Estimates for ideal, clean interfaces

Calculations on P4/nmm BaHfN2(001) on F-43m GaSb(110) with ML-estimated r²SCAN+rVV10 yield an interfacial work of separation of 0.5 J/m^2.